Estimates, from a fitted model

The ML-estimated thermal conductivity κ of Ni2.88Co0.12Sn2S2 is on the order of 12 W m⁻¹ K⁻¹.
Note that the room-temperature ML-estimated thermal conductivity λ of BaIn2SiS6 is 0.73 W/(m K).
EuBiO3 has an ML-estimated thermal conductivity of approximately 3.02 W/m·K.
As a reference point, ScNiO3 has an ML-estimated thermal conductivity of 2.3 W/(m K).